Surrogate-model predictions for known or invented materials (not calculations):

Compound & Space group & Functional & Static εr \\
\hline
GdBiO3 & No. 62 & ML-r2SCAN+U, with HSE06's ε∞ & 29.3 \\
Ac6Ga3Ag3Te3As2S9 & P21/m & ML-r2SCAN and r2SCAN+rVV10 & 17.6 \\
Zr3GeO8 & P1 & ML-r2SCANh & 19.7 \\
Pr2BeNiO6 & No. 12 & ML-r2SCAN+U & 22.2 \\
Ba10Mg2Al2OsHf2Bi3O30 & No. 71 & ML-r2SCAN+U & 26.3 \\
ThSn2GeO8 & No. 121 & ML-r2SCAN & 15.7 \\
ScAs2RhS2 & No. 2 & ML-r2SCAN & 26.3 \\
NaH3As2O7 & C2/m & ML-r2SCAN & 6.02 \\
AgCO2 & F-43m & ML-r2SCAN & 7.9 \\
Mg2HgCdSe4 & No. 121 & ML-r2SCAN and PBEsol+U & 10.7 \\
K2C6O4Ga2·2H2O & No. 14 & ML-r2SCAN and r2SCAN+rVV10 & 4.79 \\
Fe4O(AsO4)2 & No. 14 & ML-r2SCAN & 11.8 \\
La2W2O7 & No. 88 & ML-r2SCAN+U and HSE06 & 24.4 \\
LiMgSb & P63mc & ML-r2SCAN & 17.0 \\
Ba24Nb15SbO64 & No. 160 & ML-r2SCANh & 23.4 \\
calcium selenogallate (CaGa2Se4) & No. 97 & ML-r2SCAN and r2SCAN+rVV10 & 12.5 \\